Estimated by a model fitted to DFT

{"formula": "MgO", "sg": "Fm-3m", "case": "migration of interstitial Cd, rock-salt, charge +2", "xc": "estimated r2SCAN", "energy barrier for diffusion (excluding formation) [eV]": 0.88}
{"formula": "GeO2", "sg": "P42/mnm", "case": "iron hopping via vacancies, rutile, on Ge's site, paired with a vacancy of Ge, charge 0", "xc": "ML-HSE06", "migration enthalpy [eV]": 3.04}
{"formula": "YF3", "sg": "Pnma", "case": "migration of interstitial As, orthorhombic, charge +1", "xc": "ML-estimated r2SCAN", "activation energy for migration [eV]": 1}
{"formula": "ZnTe", "sg": "F-43m", "case": "interstitial H atom [+1], zinc-blende", "xc": "ML-r2SCAN", "migration barrier [eV]": 0.49}
{"formula": "Ag", "case": "I_Ag-V_Ag pair, fcc", "xc": "ML-predicted r2SCAN", "migration energy [eV]": 0.63}
{"formula": "germanium", "case": "Ge-site W with an adjacent Ge vacancy [+2]", "xc": "ML-estimated HSE06", "migration energy [eV]": 1.77}
{"formula": "bixbyite Sc2O3", "case": "Hf_int [+4]", "xc": "estimated r2SCAN", "rate-limiting migration barrier [eV]": 2.28}
{"formula": "SiO2", "case": "interstitial Cu atoms in charge state +2, α-quartz", "xc": "ML-predicted r2SCAN", "migration energy [eV]": 0.13}
{"formula": "wurtzite ZnO", "case": "interstitial Nb in charge state +2", "xc": "ML-estimated HSE06", "migration barrier [eV]": 1.03}
{"formula": "Si3N4", "sg": "P63/m", "case": "Lu migration by the interstitial mechanism, β-phase, charge +3", "xc": "surrogate HSE06", "migration energy [eV]": 0.41}
{"formula": "Y3Al5O12", "sg": "Ia-3d", "case": "interstitial Co atoms carrying total charge +2, garnet", "xc": "estimated r2SCAN", "hopping barrier for long-range diffusion [eV]": 0.7}
{"formula": "GaN", "sg": "P63mc", "case": "B atom at an interstitial site in the -1 charge state, wurtzite", "xc": "estimated r2SCAN", "migration barrier [eV]": 1.82}
{"formula": "La2O3", "sg": "P-3m1", "case": "interstitial Br diffusion, hexagonal, charge -1", "xc": "estimated r2SCAN", "migration enthalpy [eV]": 0.87}
{"formula": "ZnS", "sg": "F-43m", "case": "-2 state of the Hf_Zn–V_Zn complex, zinc-blende", "xc": "ML-r2SCAN", "hopping barrier for long-range diffusion [eV]": 1.74}
{"formula": "ZrO2", "case": "Sn on interstitial sites [0], tetragonal", "xc": "ML-r2SCAN", "energy barrier for diffusion (excluding formation) [eV]": 1.23}
{"formula": "Cu2O", "sg": "Pn-3m", "case": "interstitial Ca with charge +2, cuprite", "xc": "ML-predicted r2SCAN", "energy barrier for diffusion (excluding formation) [eV]": 0.33}
{"formula": "NiSi2", "sg": "Fm-3m", "case": "In(Si) diffusing via V(Si), fluorite-type", "xc": "ML-predicted r2SCAN", "kinetic barrier to long-range diffusion [eV]": 1.8}
{"formula": "bixbyite Y2O3", "case": "+3 state of the Cl_O–V_O complex", "xc": "ML-estimated HSE06", "rate-limiting migration barrier [eV]": 1.78}
{"formula": "TiO2", "sg": "P42/mnm", "case": "vanadium migration by the interstitial mechanism, rutile, charge +2", "xc": "ML-estimated r2SCAN meta-GGA", "migration barrier [eV]": 1.52}
{"formula": "CaF₂ (calcium fluoride)", "sg": "Fm3̄m", "case": "migration of the vanadium interstitial, fluorite-type, net charge 0", "xc": "estimated r2SCAN", "migration barrier [eV]": 1.41}
{"formula": "C", "sg": "Fd-3m", "case": "Mg_C with a neighbouring V_C, q = -4, diamond-cubic", "xc": "ML-predicted r2SCAN", "migration barrier [eV]": 7.35}
{"formula": "BAs", "sg": "F-43m", "case": "Zr migration by the vacancy mechanism, zinc-blende, on B's site, paired with a vacancy of B, charge 0", "xc": "ML-r2SCAN", "kinetic barrier to long-range diffusion [eV]": 3.98}
{"formula": "LiTaO3", "case": "S_O bound to a nearest-neighbour O vacancy, q = 0, rhombohedral", "xc": "ML-r2SCAN", "long-range migration barrier [eV]": 3.44}
{"formula": "4H-SiC", "case": "Ta_C bound to a nearest-neighbour C vacancy [+1]", "xc": "estimated HSE06", "migration energy [eV]": 5.88}
{"formula": "θ-Al2O3", "case": "+2 state of diffusing Cu interstitials", "xc": "ML-r2SCAN", "migration energy [eV]": 0.28}
{"formula": "CdTe", "case": "P interstitial in charge state -1, zinc-blende", "xc": "ML-estimated r2SCAN", "migration energy [eV]": 0.71}
{"formula": "rutile SnO2", "case": "Fe on interstitial sites in charge state 0", "xc": "ML-estimated HSE06", "migration enthalpy [eV]": 0.38}
{"formula": "bulk hexagonal BN", "case": "diffusing Al interstitials in the 0 charge state", "xc": "surrogate r2SCAN", "migration barrier [eV]": 0.41}
{"formula": "wurtzite AlN", "case": "+1 state of Mn(i)", "xc": "estimated HSE06", "rate-limiting migration barrier [eV]": 2.62}
{"formula": "bulk 2H-WS2", "case": "Br interstitial carrying total charge +1", "xc": "ML-estimated r2SCAN", "migration barrier [eV]": 0.76}
{"formula": "AlAs", "case": "Re(Al) diffusing via V(Al) carrying total charge -4, zinc-blende", "xc": "estimated r2SCAN", "diffusion barrier [eV]": 2.19}
{"formula": "In2O3", "sg": "Ia-3", "case": "Zn(i) carrying total charge 0, bixbyite", "xc": "ML-HSE06", "hopping barrier for long-range diffusion [eV]": 0.61}